Predictions of a model fitted to DFT for known or invented materials (not calculations):

A vacancy on the zinc sublattice (VZn) in ZnSiAg<sub>2</sub>Hg<sub>2</sub>Se<sub>5</sub>S (P1) (in the growth that favours it most) was studied in ML-r2SCAN with HSE06 band edges (remark: further charges may be stable), where its defect formation energy with E<sub>F</sub> halfway between the VBM and CBM equals 0.9 eV.